| Formula | Theory | Remark | Work of separation [J/m²] |
|---|---|---|---|
| A15 Cr₃Si (100)/cubic AlSb (100) junction | ML-r2SCAN+rVV10 | this method failed a lab check | 2.65 |